About these data: all values are estimated by a machine-learned model of the named method and are neither calculated nor measured. Some random noise has been added.

What does ML-predicted HSE06 give for the pair binding energy (neutral charge states, negative if unbound) of Zr occupying one Si site with the S_i defect as its nearest neighbour in SiGe? 2.21 eV.
The interface segregation energy that ML-predicted r2SCAN assigns to substitutional B on the Si site at the Si(001) face beneath a layer of Y2C (remark: an idealized interface) is about -1.01 eV.
With ML-predicted r2SCAN+rVV10, the relaxed separation work for the Ru(0001)/LiTaO3(10-10) (lithium niobate structure) interface with 10.7 atoms of O per square nanometre (remark: this method failed a lab check: a work of adhesion's change between two substrates) is 0.49 J/m².
When the TiAl(101)/olivine-type BeAl2O4(101) interface with 6.2 atoms of N per square nanometre (remark: not checked against measurements) is treated with ML-predicted r2SCAN, the film-substrate work of separation (including relaxation, with the impurity remaining on the surface where it is more stable) is about 1.8 J/m².
If ML-predicted r2SCAN is used for CuZn(110) on HfO2(111) (baddeleyite structure) with H at a coverage of 0.62 ML trapped beneath the film (remark: not checked against measurements), the resulting work of separation (relaxed separated slabs minus the joined interface, per unit area, with the impurity on its preferred side) is 0.7 J/m².
Property: bulk-to-interface transfer energy (dopant energy at the best interface site minus that in the semiconductor); system: an extra Ag atom between lattice sites at the interface of Si(110) with an overlayer of GdSi (FeB type) (remark: an idealized interface); ML-predicted r2SCAN value: -3.5 eV.
ML-predicted r2SCAN | a substitutional P atom at the boundary between SiGe(110) and a film of Hf4CuSi4 (remark: an idealized interface) | segregation energy (final minus initial energy as the dopant leaves the semiconductor interior for the best interface site) | -1.3 eV
In the case of one C atom in an interstitial position as a nearest neighbour of Ga substituting for Cu in cuprite Cu2O, the binding energy (energy released when two neutral defects form a neutral pair) from ML-predicted HSE06 is 1.1 eV.
[ML-predicted r2SCAN] The solute segregation energy (energy with the dopant at its preferred interface site less that with it in the semiconductor) for the Ti2In5 (relaxed from COD 7222709)/Si(001) heterointerface hosting an extra F atom between lattice sites (remark: an idealized interface) is about -1.9 eV.
Within ML-predicted HSE06, the defect binding energy (pair and separate parts all uncharged, positive means bound) for an empty Ge lattice site next to a single Cu atom replacing Ge in SiGe, ordered as zinc blende (the real alloy is random) comes to 1.0 eV.
The neutral-interstitial binding energy that ML-predicted HSE06 assigns to one W atom in an interstitial position attached to a dopant-vacancy complex of composition P4V in Si is 1.87 eV.
Note that the ML-predicted HSE06 binding energy for the nearest-neighbour pair of Zn occupying one Zr site and interstitial Cu in ZrSiO4 (I41/amd) (remark: all defects neutral) is 5.7 eV.
